Estimates for ideal, clean interfaces

With ML-predicted r²SCAN+rVV10, we obtain for a film of R-3m NaHF2(01-12) on R-3m RbLaS2(10-11) a work of separation of 0.4 J/m².

Calculations on a film of P21/m ZrTe3(001) on Amm2 BaTiO3(100) with ML-predicted r²SCAN+rVV10 (remark: this method failed a lab check: work of separation) yield a work of separation of 0.5 J/m².

With ML-predicted r²SCAN+rVV10, we obtain for Fm-3m Rh(110) on I-42m Cu2CdSiTe4(103) (remark: this method failed a lab check: work of separation) a work of separation of 3 J/m².

With ML-predicted r²SCAN+rVV10, we obtain for a film of P-4m2 InGaAs2(001) [zincblende (100)] on Fd-3m ZnCr2O4(100) a work of separation of 1.6 J/m².

Calculations on a film of Pm-3m AuZn(110) on Pm-3n Nb3Sn(110) with ML-predicted r²SCAN+rVV10 yield a work of separation of 3.9 J/m².

With ML-predicted r²SCAN+rVV10, we obtain for a film of Pm-3m YAg(110) on Fm-3m Ag(110) a work of separation of 2.3 J/m².

With ML-predicted r²SCAN+rVV10, we obtain for a film of P6/mmm YSi2(10-11) on Pm-3m SrHg(100) a work of separation of 1.5 J/m².

With ML-predicted r²SCAN+rVV10, we obtain for a film of P6/mmm YCu5(10-10) on Fddd RuAl2(101) (remark: this method failed a lab check: work of separation) a work of separation of 2.9 J/m².

With ML-predicted r²SCAN+rVV10, we obtain for a film of P4/mmm TiAl(001) on Fm-3m BaO(100) (remark: this method failed a lab check: work of separation) a work of separation of 1.8 J/m².

Calculations on C2/c ZnSiO3(110) on Pnma Sr3GeO(010) with ML-predicted r²SCAN+rVV10 yield a work of separation of 1.2 J/m².

Calculations on a film of P4/nmm NdOBr(001) on Pnma Sb2S3(100) with ML-predicted r²SCAN+rVV10 yield a work of separation of 0.2 J/m².

With ML-predicted r²SCAN+rVV10, we obtain for a film of P4/mmm CuAu(001) on I4/mmm ZrH2(101) a work of separation of 2.7 J/m².

Calculations on a film of P-6m2 TaN(11-20) on Pnma SrCO3(001) with ML-predicted r²SCAN+rVV10 (remark: this method failed a lab check: work of separation) yield a work of separation of 1.7 J/m².

With ML-predicted r²SCAN+rVV10, we obtain for Pnnm Pd2B(110) on Cmcm TlI(001) (remark: this method failed a lab check: work of separation) a work of separation of 1 J/m².

With ML-predicted r²SCAN+rVV10, we obtain for Cmcm VB(111) on Fm-3m MgO(100) (remark: this method failed a lab check: work of separation) a work of separation of 0.8 J/m².

Calculations on a film of R-3m Sb(0001) on P-3m1 Co2AlSi2(01-11) with ML-predicted r²SCAN+rVV10 yield a work of separation of 1 J/m².

With ML-predicted r²SCAN+rVV10, we obtain for Fm-3m RbI(100) on Pnma GdAlO3(100) a work of separation of 0.4 J/m².

Calculations on a film of Im-3m Na(100) on P6/mmm ThNi2(0001) with ML-predicted r²SCAN+rVV10 yield a work of separation of 1.6 J/m².

With ML-predicted r²SCAN+rVV10, we obtain for a film of P6/mmm LaZn5(10-10) on Im-3m V(111) a work of separation of 3.7 J/m².

With ML-predicted r²SCAN+rVV10, we obtain for CuZn(110) bonded to TaN(11−20) (ε-TaN structure) (remark: this method has passed no lab check, and failed one on pairs that react) a work of separation of 1.9 J/m².

Calculations on a film of P4/mmm FePt(101) on Fm-3m Ca(110) with ML-predicted r²SCAN+rVV10 yield a work of separation of 2.6 J/m².

Calculations on a film of Fm-3m TbTe(100) on Pm-3m Ti3InN(100) with ML-predicted r²SCAN+rVV10 yield a work of separation of 2 J/m².

With ML-predicted r²SCAN+rVV10, we obtain for a film of Fm-3m La(111) on F-43m ZrCoBi(100) (remark: this method failed a lab check: work of separation) a work of separation of 2.4 J/m².

Calculations on Pnma Ru4Si3(001) on I4/mcm Fe2B(001) with ML-predicted r²SCAN+rVV10 yield a work of separation of 4.2 J/m².